# Properties predicted by machine learning for possibly hypothetical materials (not calculations)

When hexagonal ordered Al0.4Ga0.6Cl2F [No. 176] is calculated with ML-hybrid DFT (HSE06), the estimated band gap is 5.64 eV.